Estimated by a model fitted to DFT

Calculations on the cubic CsHgF₃(100)/cubic Li₃Sb(100) interface with ML-estimated r2SCAN+rVV10 yield a W_sep of 2.88 J/m2.
With ML-estimated r2SCAN+rVV10, we obtain for Pnma CoB(001) on Cmcm CsCuO(010) (remark: this method failed a lab check: work of separation) a W_sep of 0.8 J/m2.
With ML-estimated r2SCAN+rVV10, we obtain for the rocksaline MgMoN₂(0001)/rhombohedral B(101̄1) interface a W_sep of 2.18 J/m2.
Calculations on the rhombohedral CaSnF₆(011̄2)/α-BiTaO₄(010) interface with ML-estimated r2SCAN+rVV10 yield a W_sep of 0.2 J/m2.
Calculations on the tetragonal TaP(103)/NaCl-type HoS(100) interface with ML-estimated r2SCAN+rVV10 yield a W_sep of 1.5 J/m2.
Calculations on Pm-3m HfIr3(111) on P6/mmm TaB2(0001) with ML-estimated r2SCAN+rVV10 yield a W_sep of 5.8 J/m2.
Calculations on P63/mmc Tl(10-11) on Ccce AuSn4(010) with ML-estimated r2SCAN+rVV10 yield a W_sep of 0.77 J/m2.
With ML-estimated r2SCAN+rVV10, we obtain for the hexagonal NbN(101̄1)/monoclinic YTaO₄(001) interface (remark: this method failed a lab check: work of separation) a W_sep of 2.31 J/m2.